These calculated values have been blurred a little, so none is exact.

The approximate r²SCAN [0 0 1] migration barrier for Ta migration by the interstitial mechanism in Si2N2O (Cmc21, orthorhombic, charge +2, unpaired electrons: 3) is 1.13 eV.
If approximate HSE06 is used for Va$_{\mathrm{Si}}$-mediated Sn$_{\mathrm{Si}}$ diffusion in SiC (F$\bar{4}$3m, No. 216, 3C, q=-1, unpaired electrons: 1) (remark: The final single points moved r2SCAN's barrier by -0.13 eV, so it depends on the k-points, or on which electronic state a run finds; At the lowest form or the saddle a carrier is only weakly bound, and spreads over much of the supercell), the resulting ΔE$_{m}$ for 3D migration is 4.6 eV.
Approximate HSE06 metastable (-1/-2) thermodynamic transition level above the valence band edge for Va$_{\mathrm{Hf}}$-Va$_{\mathrm{O}}$ in HfO$_{2}$ (Pca2$_{1}$, No. 29): about 1.20 eV.
Using approximate r²SCAN, we find that the energy of segregation from the germanium interior to the interface for a substitutional Bi impurity (Ge or Si site) at the Ge-on-Si(111) interface (1.95×10¹⁴ atoms/cm²) is about -0.2 eV.
The highest solute-jump saddle-point energy E$_{sp}$ obtained with approximate HSE06 for Va$_{\mathrm{Ga}}$-mediated Hf$_{\mathrm{Ga}}$ diffusion in GaP (F$\bar{4}$3m, No. 216, zinc-blende, q=-2) is 0.87 eV.
Method: approximate HSE06+SOC; property: valence band offset of In$_{0.875}$Ga$_{0.125}$As$_{0.4375}$P$_{0.5625}$ with respect to InAs$_{0.6875}$P$_{0.3125}$; structure: the In$_{0.875}$Ga$_{0.125}$As$_{0.4375}$P$_{0.5625}$/InP$_{0.3125}$As$_{0.6875}$ heterojunction, (110) orientation, at the in-plane lattice constant of InAs$_{0.6875}$P$_{0.3125}$; value: about 0.0 eV.
